Surrogate-model predictions for possibly hypothetical materials (not simulated directly):

When Tutton salt Tl₂Ni(SO₄)₂·6H₂O is calculated with ML-r2SCAN+U, the hole effective mass is 7.4 m0.
We ran ML-r2SCAN+U and HSE06 on MnGa2O4 (C2/m) and found that its ε_inf is 3.67.
We ran ML-r2SCAN+rVV10 on non-crystalline Ga₀.₅₇Ge₀.₀₅Te₀.₂₄S₀.₁₄ (remark: a learned potential made the glass) and found that its mass density ρm is 5.07 g/cc.
We ran ML-r2SCAN+rVV10 on Co₂Zn₂Th₅N₉(1 1 4) surface (I4/mmm, #139) and found that its workfunction is 3.15 eV.